Machine-learning estimates, not calculations

{"compound": "Co2MnAl (111) on CdAs2 (100)", "method": "ML-estimated r2SCAN+rVV10", "remark": "this method failed a lab check: work of separation", "work of separation [J/m²]": 2.48}
{"compound": "P63/mmc RhTe(10-10) on Fm-3m NaI(110)", "method": "ML-estimated r2SCAN+rVV10", "remark": "this method failed a lab check: work of separation", "work of separation [J/m²]": 0.22}
{"compound": "P63/mmc Pm(0001) on P-62m CaP(10-10)", "method": "ML-estimated r2SCAN+rVV10", "remark": "this method failed a lab check: work of separation", "work of separation [J/m²]": 1.83}
{"compound": "Fm-3m NbN(100) on P6/mmm YCo5(10-10)", "method": "ML-estimated r2SCAN+rVV10", "work of separation [J/m²]": 3.17}
{"compound": "Nb5Te4 (100) on Sb2Te (0001)", "method": "ML-estimated r2SCAN+rVV10", "work of separation [J/m²]": 0.22}
{"compound": "Ra (110) on monoclinic HfZrO4 (001) [ferroelectric hafnia (100)]", "method": "ML-estimated r2SCAN+rVV10", "remark": "this method failed a lab check: work of separation", "work of separation [J/m²]": 0.97}
{"compound": "Sr (001)/Nb2C (01−11) interface", "method": "ML-estimated r2SCAN+rVV10", "remark": "this method has passed no lab check, and failed one on pairs that react", "work of separation [J/m²]": 1.64}
{"compound": "P6/mmm HfB2(10-11) on P63/mmc Mg(0001)", "method": "ML-estimated r2SCAN+rVV10", "work of separation [J/m²]": 2.31}
{"compound": "TiSe2 (0001) on Dy (10-11)", "method": "ML-estimated r2SCAN+rVV10", "work of separation [J/m²]": 2.53}
{"compound": "GaSb (110) on ZrSiO4 (100)", "method": "ML-estimated r2SCAN+rVV10", "work of separation [J/m²]": 0.67}
{"compound": "Fm-3m NdSe(100) on Fm-3m TiN(100)", "method": "ML-estimated r2SCAN+rVV10", "work of separation [J/m²]": 1.17}
{"compound": "F-43m ZnSe(110) on P-4m2 Si3Ge(112) [diamond structure (110)]", "method": "ML-estimated r2SCAN+rVV10", "work of separation [J/m²]": 1.87}
{"compound": "TiN (001)/Ti-terminated Ti2SnC (0001) interface", "method": "ML-estimated r2SCAN+rVV10", "remark": "this method has passed no lab check, and failed one on pairs that react", "work of separation [J/m²]": 3.02}
{"compound": "NaBr (110) on MgAl2O4 (100)", "method": "ML-estimated r2SCAN+rVV10", "work of separation [J/m²]": 0.87}
{"compound": "Pm-3m YZn(100) on Pnma Cr3C(001)", "method": "ML-estimated r2SCAN+rVV10", "work of separation [J/m²]": 3.82}
{"compound": "Y (0001)/NaCl (001) interface", "method": "ML-estimated r2SCAN+rVV10", "remark": "this method failed a lab check: a work of adhesion's change between two substrates", "work of separation [J/m²]": 0.43}
{"compound": "MgPd (100) on V3S (110)", "method": "ML-estimated r2SCAN+rVV10", "work of separation [J/m²]": 3.28}
{"compound": "CoAl(110) on Si2N2O(010) (sinoite structure)", "method": "ML-estimated r2SCAN+rVV10", "remark": "this method failed its lab check", "work of separation [J/m²]": 2.14}
{"compound": "PtGe2 (110) on ScPdSb (100)", "method": "ML-estimated r2SCAN+rVV10", "remark": "this method failed a lab check: work of separation", "work of separation [J/m²]": 1.59}
{"compound": "LiGa (111) on Zr5Al3C (0001)", "method": "ML-estimated r2SCAN+rVV10", "work of separation [J/m²]": 1.74}
{"compound": "HfH2 (112) on YSi (111)", "method": "ML-estimated r2SCAN+rVV10", "work of separation [J/m²]": 1.94}
{"compound": "CrN (100) on BiInO3 (010)", "method": "ML-estimated r2SCAN+rVV10", "work of separation [J/m²]": 1.57}
{"compound": "YB2 (10-10) on Mo2C (010)", "method": "ML-estimated r2SCAN+rVV10", "work of separation [J/m²]": 5.44}
{"compound": "YGa2 (10-11) on ScGe2 (010)", "method": "ML-estimated r2SCAN+rVV10", "work of separation [J/m²]": 2.15}
{"compound": "LaCu2 (10-10) on Ag (110)", "method": "ML-estimated r2SCAN+rVV10", "work of separation [J/m²]": 2.66}
{"compound": "P6/mmm TiB2(0001) on Fddd Ag2SO4(001)", "method": "ML-estimated r2SCAN+rVV10", "remark": "this method failed a lab check: work of separation", "work of separation [J/m²]": 3.19}
{"compound": "C2/c Cu6Sn5(001) on P-4m2 Si3Ge(110) [diamond structure (100)]", "method": "ML-estimated r2SCAN+rVV10", "remark": "this method failed a lab check: work of separation", "work of separation [J/m²]": 2.17}
{"compound": "P31c Si3N4(10-10) on Fm-3m Na2S(110)", "method": "ML-estimated r2SCAN+rVV10", "work of separation [J/m²]": 1.68}
{"compound": "Nb2B3 (010) on V3B2 (100)", "method": "ML-estimated r2SCAN+rVV10", "work of separation [J/m²]": 5.46}
{"compound": "Mg (0001) on ScPd3 (111)", "method": "ML-estimated r2SCAN+rVV10", "work of separation [J/m²]": 2.56}
{"compound": "ZrTe (10-10) on CoAsS (010)", "method": "ML-estimated r2SCAN+rVV10", "remark": "this method failed a lab check: work of separation", "work of separation [J/m²]": 1.33}
{"compound": "TaC (100) on Ga4GeO8 (001)", "method": "ML-estimated r2SCAN+rVV10", "remark": "this method failed a lab check: work of separation", "work of separation [J/m²]": 1.51}